Machine-learning estimates, not calculations

* GaN, gallium-chlorine pair (Ga_{i}–Cl_{i}): ML-predicted HSE06 binding energy (neutral pair from neutral constituents, positive means attraction) 1.92 eV
* orthorhombic HfO2 in No. 29, scandium-phosphorus pair (Sc_{Hf}–P_{Hf}): ML-estimated HSE06 binding energy (P_{Hf}′ + Sc_{Hf}′ ⇌ (P_{Hf}-Sc_{Hf})′′, positive means attraction) 0.05 eV
* alpha-quartz SiO2, fluorine-sodium pair (F_{i}–Na_{Si}): ML-HSE06 binding energy (Na_{Si}′′ + F_{i}′ ⇌ (Na_{Si}-F_{i})′′′, positive means attraction) -0.21 eV
* β-Ga2O3, chromium-nitrogen pair (Cr_{i}–N_{O}): surrogate HSE06 binding energy (N_{O}^{•} + Cr_{i}^{•••} ⇌ (N_{O}-Cr_{i})^{••••}, positive means attraction) -0.43 eV